We used a machine-learned model to estimate what the named method would give for every value below; these are not calculations or measurements. Some random noise has been added.

Here the association energy for neutral defects (positive means attraction) for a vacancy of Ga next to Te on P's site in zinc-blende GaP (F-43m) is given by surrogate hybrid DFT (HSE06) as 3.25 eV.
The surrogate DFT (r2SCAN) impurity-modified work of separation for MoN-terminated δ-MoN-structured MoN (112̄0) coated with Au (111), with C at 7.2 atoms per nm² at the boundary (remark: not checked against measurements) is 1.3 J/m².
With exchange and correlation described by surrogate hybrid DFT (HSE06), the binding energy for neutral defects (positive if bound) for the fluorine–silver complex (F_i–Ag_Ge) in zinc blende SiGe (long-range-ordered alloy) is about 1.3 eV.
According to surrogate hybrid DFT (HSE06), the binding energy (positive if they attract) (between neutral defects) for the Si_{O}-Al_{Hf} complex in hafnia (No. 29) equals about 3.04 eV.
The E_bind for neutral defects (positive means attraction) obtained with surrogate hybrid DFT (HSE06) for B at the N position paired with Sn at the N position in N2 O1 Si2 (#36) is 3.3 eV.
Checked the surrogate DFT (r2SCAN) segregation energy per dopant atom for Te on the Si sublattice in the interfacial region of a-Ta₀.₆Si₀.₄O₂.₃/Si (001) (remark: an idealized interface; a learned potential made the glass) and got about -0.9 eV.
The surrogate DFT (r2SCAN) data give the interfacial work of separation for the Bi (0001)/fluorite-structured CoSi₂ (110) junction incorporating an amount of H equivalent to 1.71 ML (remark: not checked against measurements) as 0.08 J/m².
As for Zr incorporated on the Zn sublattice next to interstitial N (Zr_Zn–N_i) in zinc blende ZnTe, the binding energy (neutral pair from neutral constituents, isolated defects minus complex) with surrogate hybrid DFT (HSE06) comes out at 4.1 eV.
For an interface holding B at a coverage of 1 ML between La (111) and rock salt-structured TiN (001) (remark: not checked against measurements), the relaxed film-substrate work of separation expected from surrogate DFT (r2SCAN) is 1.6 J/m².
The value we adopt for the surrogate DFT (r2SCAN) interfacial segregation energy of one Zr atom in an interstitial position at the La (fcc)/Si (111) interface (remark: an idealized interface) is about -2.2 eV.
Here the dopant segregation energy for the Bi_Si substitutional defect located at the Si (111)/Cr (bcc) boundary (remark: an idealized interface) is given by surrogate DFT (r2SCAN) as -0.8 eV.
When the Nb (110)/rock salt-structured HfN (110) interface with S at 0.77 monolayer coverage (remark: not checked against measurements) is treated with surrogate DFT (r2SCAN), the relaxed separation work is 2.2 J/m².
Entry for the O-Mn pair ($\mathrm{O_{Si}}$–$\mathrm{Mn_{Si}}$) in zinc blende Si$_{0.5}$Ge$_{0.5}$ (ordered alloy): surrogate hybrid DFT (HSE06) E$_b$ for neutral pair from neutral constituents (positive if bound) = about 1.4 eV.
Next is K-terminated cubic perovskite-structured KMgF₃ (001) covered first with 1.1e15 atoms/cm² of Cl and then with Au (111) (remark: this method failed a lab check: a work of adhesion's change between two substrates), where surrogate r2SCAN+rVV10 puts the work of separation at about 0.36 J/m².
With the surrogate DFT (r2SCAN) functional, the best-site segregation energy (interface minus semiconductor interior) for one Li atom in an interstitial position at the boundary between Si (110) and a film of Y₂Au (relaxed from COD 2018284) (remark: an idealized interface) works out to 0.1 eV.
